The numbers that follow are not calculations or measurements: all are machine-learned estimates of what the specified method would give. Some random noise has been added.

We consider the Au(111)/KCl(001) (rock salt structure) boundary decorated with 5.1 F atoms per square nanometre (remark: this method failed a lab check: a work of adhesion's change between two substrates), for which the surrogate r2SCAN+rVV10 relaxed adhesion energy (work per area to split the interface, minimized over which surface keeps the impurity) is 0.56 J/m2.
Surrogate r2SCAN interfacial segregation energy for Ta at an interstitial site placed at the Ca5Ge3-on-Si(001) interface (remark: an idealized interface): -1.5 eV.
Estimated relaxed film-substrate work of separation for Ce(111) on TiSi2(111) (C54 structure) with O impurities at 5.2e14 cm⁻² where the two meet (remark: this method has passed no lab check, and failed one on pairs that react) (surrogate r2SCAN+rVV10): about 2.40 J/m2.
When substitutional O on the F site next to interstitial Li in fluorite CaF2 is treated with surrogate HSE06, the binding energy (neutral pair relative to its separate neutral parts, positive if bound) is 5.3 eV.
Based on surrogate HSE06, the total cluster binding energy for the vacancy-centred Mg2Sn2V cluster in Si (Fd-3m) (remark: all defects neutral) is estimated at about 5.45 eV.
The short answer is that the surrogate HSE06 neutral complex binding energy for the vanadium interstitial adjacent to the S_O substitutional defect in Si2N2O (Cmc21) is 0.4 eV.
Surrogate HSE06 pair binding strength (energy by which the neutral pair lies below its separate neutral constituents) for Ca on the Sr sublattice in the first coordination shell of Zn at an interstitial site in tetragonal SrTiO3: 1.4 eV.
Q: What is the surrogate r2SCAN relaxed work of adhesion for a layer of Zn(0001) on a substrate of β-gallia-type Ga2O3(100) with 0.61 ML of O sandwiched between them (remark: not checked against measurements)? A: about 1.1 J/m2.
In this work, the dopant segregation energy (positive if the dopant prefers the semiconductor interior to every interface site) for the Bi_Si substitutional defect where Pt2Ge (Fe2P type) meets Si(001) (remark: an idealized interface) at the surrogate r2SCAN level is about -1.7 eV.
Here the interstitial detachment energy (cost of moving the added interstitial far from the cluster, all species neutral) for the Mo_i defect attached to a dopant-vacancy complex of composition SbV in Si (Fd-3m) is given by surrogate HSE06 as 2.8 eV.
Using surrogate HSE06, we find that the defect-pair binding energy for Bi on the Ge sublattice adjacent to an interstitial Au atom in SiGe, ordered as zinc blende (the real alloy is random) (remark: all defects neutral) is 0.28 eV.
Surrogate HSE06 overall cluster binding energy (all species neutral, positive when more stable than the fully separated parts) for a dopant-vacancy complex of composition CSi3V in Ge (Fd-3m): -0.7 eV.
With the surrogate HSE06 functional, the defect-pair binding energy for Mn on the Ga sublattice and Zn at an interstitial site on neighbouring sites in GaSb (remark: all defects neutral) works out to 1.47 eV.
Based on surrogate r2SCAN, the dopant segregation energy (positive if the dopant prefers the semiconductor interior to every interface site) for the TiSi2 (C54)/Ge(001) interface with F at an interstitial site (remark: an idealized interface) is estimated at about -1.6 eV.
We report the surrogate HSE06 pair binding energy (energy of the isolated neutral defects minus that of the neutral pair) for zinc-blende GaAs with one Na atom in an interstitial position sitting right next to one F atom in place of a host As atom as 1.0 eV.
